Machine-learning estimates, not calculations

## lithium chloride (100)/Ag2ZnSiO4 (010) junction
estimated r²SCAN+rVV10 results
interfacial work of separation: 0.64 J m⁻²

## TaNi2 (001)/silicon carbide (110) [F-43m] junction
estimated r²SCAN+rVV10 results
remark: this method failed a lab check: work of separation
interfacial work of separation: 3.76 J m⁻²

## TiRu (111)/calcium fluoride (111) junction
estimated r²SCAN+rVV10 results
remark: this method failed a lab check: work of separation
interfacial work of separation: 0.86 J m⁻²

## cadmium fluoride (111) (fluorite type) with a molybdenum (110) overlayer
estimated r²SCAN+rVV10 results
remark: this method failed a lab check: a work of adhesion's change between two substrates
interfacial work of separation: 1.36 J m⁻²

## Pm-3m ThRh3(110) on Ibam Ba2ZnSb2(010)
estimated r²SCAN+rVV10 results
remark: this method failed a lab check: work of separation
interfacial work of separation: 2.06 J m⁻²

## barium zincate (10-10)/barium metasilicate (001) junction
estimated r²SCAN+rVV10 results
interfacial work of separation: 1.07 J m⁻²

## P6/mmm YGa2(10-11) on I-42m Ag2ZnSnS4(001)
estimated r²SCAN+rVV10 results
remark: this method failed a lab check: work of separation
interfacial work of separation: 1.19 J m⁻²

## nickel diantimonide (101)/CuNbO3 (110) junction
estimated r²SCAN+rVV10 results
remark: this method failed a lab check: work of separation
interfacial work of separation: 0.71 J m⁻²

## Fm-3m Rh(110) on P63/mmc Ti(10-11)
estimated r²SCAN+rVV10 results
interfacial work of separation: 6.21 J m⁻²

## R-3m PtCoO2(01-12) on Pm-3m SrTl(100)
estimated r²SCAN+rVV10 results
interfacial work of separation: 2.36 J m⁻²

## BaAg2 (011)/tungsten mononitride (0001) junction
estimated r²SCAN+rVV10 results
interfacial work of separation: 2.75 J m⁻²

## iridium oxide (100)/yttrium platinum antimonide (100) junction
estimated r²SCAN+rVV10 results
remark: this method failed a lab check: work of separation
interfacial work of separation: 2.66 J m⁻²